A fitted model's guesses for materials that may not exist:

compound & space group & theory & ratio of bulk to shear moduli (K/G) \\
\hline
Si10H16Cl2N4O8 & P-1 & ML-r2SCAN+rVV10 & 1.97 \\
NbTa11 & Immm & ML-r2SCAN meta-GGA & 3.18 \\